Surrogate-model predictions

Compound	Symmetry	Case	Theory	Remark	Result
bixbyite In2O3	Ia-3	nearest-neighbor C_i–F_O pair	ML-HSE06	shallow levels aren't counted	transition level above valence band (+3/+1) 1.98 eV
monoclinic O2Zr	-	nearest-neighbor S_O–Ga_Zr pair	ML-estimated HSE06	shallow levels aren't counted	transition level above valence band (+1/-1) 2.23 eV
AlN	-	nearest-neighbor N_i–H_i pair	estimated HSE06	shallow levels aren't counted	transition level above valence band (0/-2) 4.27 eV
alpha-quartz O2Si	P3221	nearest-neighbor Zn_Si–N_O pair	ML-HSE06	shallow levels aren't counted	transition level above valence band (-2/-3) 5.75 eV
Ge	-	nearest-neighbor N_i–C_Ge pair	surrogate HSE06	shallow levels aren't counted	transition level above valence band (0/-1) 0.57 eV
zinc-blende GaAs	F-43m	Te on As's site next to W on Ga's site	ML-estimated HSE06	shallow levels aren't counted	transition level above valence band (+2/+1) 0.63 eV
h-BN	-	nearest-neighbor Ni_i–I_N pair	ML-HSE06	shallow levels aren't counted	transition level above valence band (+2/+1) 2.27 eV
C	Fd-3m	nearest-neighbor Na_i–O_C pair	ML-predicted HSE06	shallow levels aren't counted	transition level above valence band (+1/0) 2.29 eV
ZrSiO4	I41/amd	Ba on Si's site next to N on O's site	ML-predicted HSE06	shallow levels aren't counted	transition level above valence band (+2/+1) 1.97 eV
polar orthorhombic HfO2	Pca21	nearest-neighbor Li_i–Al_Hf pair	ML-predicted HSE06	shallow levels aren't counted	transition level above valence band (0/-1) 5.82 eV
N2OSi2	Cmc21	nearest-neighbor P_N–Al_Si pair	ML-HSE06	shallow levels aren't counted	transition level above valence band (0/-1) 2.21 eV
β-Ga2O3	C2/m	defect pair of a vanadium interstitial defect and interstitial Ga	ML-estimated HSE06	shallow levels aren't counted	transition level above valence band (+1/-1) 4.13 eV
rutile GeO2	P42/mnm	Si on O's site next to W on Ge's site	surrogate HSE06	shallow levels aren't counted	transition level above valence band (+1/0) 2.79 eV
cubic O3Sc2	Ia-3	nearest-neighbor Mn_i–Al_Sc pair	ML-HSE06	shallow levels aren't counted	transition level above valence band (+3/+2) 1.93 eV
alpha-Al2O3	-	nearest-neighbor O_i–C_O pair	ML-predicted HSE06	shallow levels aren't counted	transition level above valence band (+4/+3) 1.75 eV
3C-SiC	F-43m	O on C's site next to W on C's site	estimated HSE06	shallow levels aren't counted	transition level above valence band (+4/+2) 0.69 eV